Pm-3m CsBr(110) on Fd-3m C(111) was studied in ML-r²SCAN+rVV10 with HSE06 band edges, where its valence band offset ΔEv (positive if lower in C) equals -0.06 eV.

Within ML-r²SCAN+rVV10 with HSE06 band edges, C2 BaTi2O5(10-1) on Pm-3m BaZrO3(100), fit 3 is found to have a valence band offset ΔEv (positive if lower in BaZrO3) of 0.30 eV.